Zn5OSe4 (P3m1) | ML-HSE06 | predicted band gap: 1.5 eV
NaSn4SiSe4 (P-42m) | ML-HSE06 | predicted band gap: 0.0 eV
EuMgBa10Se4S8 (P1) | ML-HSE06 | predicted band gap: 1.8 eV
CdMgF6 (R-3) | ML-HSE06 | predicted band gap: 2.2 eV
Ni2CuO2F2 (R-3) | ML-GW (G0W0@HSE06) | predicted band gap: 3.6 eV
La4Y2In5Si3Pt6 (I4/mmm) | ML-HSE06 | predicted band gap: 0.0 eV
C4H8AgO3Zn (P21/m) | ML-HSE06 | predicted band gap: 5.0 eV
Mo19N27 (P31m) | ML-HSE06 | predicted band gap: 0.0 eV
TiGe2Se6 (Fdd2) | ML-HSE06 | predicted band gap: 1.8 eV
Ca21Mg3Sb2N14 (R-3) | ML-HSE06 | predicted band gap: 1.5 eV
YInN2 (P-31m) | ML-HSE06 | predicted band gap: 2.4 eV
La9Zr3ScSi3Te10 (P4/m) | ML-HSE06 | predicted band gap: 0.0 eV
AuPbSbTe3 (Imm2) | ML-HSE06 | predicted band gap: 0.0 eV
NaTlGa2Te3 (C2/m) | ML-HSE06 | predicted band gap: 1.3 eV
NaSmLu2O5 (Pm) | ML-evGW0 (remark: 4f levels left out) | predicted band gap: 6.0 eV
C8H13NO6 (P2_1) | ML-HSE06 | predicted band gap: 5.6 eV